ML estimates for possibly hypothetical materials (not first-principles results)

KAl5S8 [P321]
functional: ML-HSE06 with spin-orbit coupling where it matters, averaged at 300 K, over all directions
mean hole mass in HSE06: 1.8 mₑ

Sr6Ca3Si2GeO15 [P-43m]
functional: ML-r2SCAN
hole mass: 3.2 m_e

Pu(TeO3)2 [P21/c]
functional: ML-r²SCAN+U
hole mass: 7 m_e

Cs12RbH8Br3Cl4 [P2/m]
functional: ML-r²SCAN+rVV10
hole mass: 7 m_e

K2CaCr2O8·2H2O [P-1]
functional: ML-r²SCAN, averaged at 300 K, over all directions
mean hole mass: 10 mₑ

BaSrAsI [R3m]
functional: ML-r²SCAN+rVV10
hole mass: 4 m_e

Ba2IClF2 [P4mm]
functional: ML-r²SCAN+rVV10
hole mass: 2.1 m_e

KNaPuTiCl9 [Cm]
functional: ML-r²SCAN+rVV10
hole mass: 31 m_e

Sc3Ag3ZrTe8 [R-3m]
functional: ML-r²SCAN+rVV10
hole mass: 0.26 m_e

NaSH [P21/m]
functional: ML-r2SCAN
hole mass: 1.4 m_e

K2Hg(SeCN)4·2H2O [C2/c]
functional: ML-r²SCAN+rVV10
hole mass: 5 m_e

Na5CrBr8 [Cmmm]
functional: ML-r²SCAN+U+rVV10
hole mass: 5 m_e

PuNp3Tl12O16 [Imm2]
functional: ML-r²SCAN+rVV10
hole mass: 6 m_e

BeCdZn2P4 [P-1]
functional: ML-r²SCAN+rVV10
hole mass: 0.4 m_e

SrPdF4 [Fddd]
functional: ML-r2SCAN
hole mass: 9 m_e

KHf3ZnAsO10 [Pna21]
functional: ML-r2SCAN
hole mass: 7 m_e

RuTaO4 [C2/c]
functional: ML-r2SCAN
hole mass: 2.8 m_e

CsLi2Pu2TlF12 [P212121]
functional: ML-r²SCAN+rVV10
hole mass: 48 m_e

ZnCoVO4 [C2/m]
functional: ML-r²SCAN+U
hole mass: 4 m_e

ZnBeS2 [Pna21]
functional: ML-HSE06 with spin-orbit coupling where it matters, averaged at 300 K, over all directions
mean hole mass in HSE06: 0.9 mₑ

Ba3SrPa2O9 [C2]
functional: ML-r2SCAN
hole mass: 2.5 m_e

ZnGaAsS [Cm]
functional: ML-r2SCAN
hole mass: 0.4 m_e

Hf2Pt2LiBi [I-42d]
functional: ML-r2SCAN
hole mass: 0.7 m_e

Dy2Al4Mo2O13 [P21/c]
functional: an ML model of a calculation of effective masses (r²SCAN on HSE06's structure, without spin-orbit coupling)
mean hole mass: 8 mₑ

C22H19GaOSe [P1]
functional: ML-r²SCAN+rVV10
hole mass: 9 m_e

SrScSiN3 [P21]
functional: ML-r2SCAN
hole mass: 1.6 m_e

Rb2GeTe5 [I4/mcm]
functional: ML-r2SCAN
hole mass: 0.7 m_e

Y2Sc2SeO5 [Pnma]
functional: ML-r2SCAN
hole mass: 1.0 m_e

C20Rb14Mg2O3 [P-1]
functional: ML-r²SCAN+rVV10
hole mass: 6 m_e

Na3ThBr7 [Cm]
functional: ML-r²SCAN+rVV10
hole mass: 4 m_e

C12H20 [P-1]
functional: ML-r²SCAN+rVV10
hole mass: 4 m_e

Sr5Hf2TeS8 [Immm]
functional: ML-r²SCAN+rVV10
hole mass: 0.7 m_e